Surrogate-model predictions

Formula; Functional; Remark; Ideal work of separation [J/m^2]
CrB4(100)/ZnSnSb2(100) junction; surrogate r²SCAN+rVV10; this method failed a lab check: work of separation; 2.37